Estimates, from a fitted model

For each compound: ML-estimated highest phonon frequency ω_max [meV]; ML-estimated Debye temperature [K]; ML-estimated thermal conductivity λ [W/(m K)]; ML-estimated volume per atom V₀ [Å³]
thulium iron oxide (Tm$_{1.8}$Fe$_{0.2}$O$_{3}$), 82.6 405 4.29 13.57
cubic sodium indium selenide (Na$_{3}$InSe$_{3}$) (P2$_{1}$3), 29.9 194 1.08 27.1
rubidium palladium nitride (Rb$_{2}$PdN$_{2}$), 140 196 2.24 22.8
scandium platinum silicide (Sc$_{2}$PtSi$_{2}$), 50.9 401 10.9 16.98
manganese gallium aluminum oxide (Mn$_{3}$Ga$_{1.9}$Al$_{0.1}$O$_{8}$), 92.1 517 4.46 10.81
Y0.92Yb0.08Pd2In, 23.5 235 24.2 19.05
CaS2, 59.6 377 3.46 21.5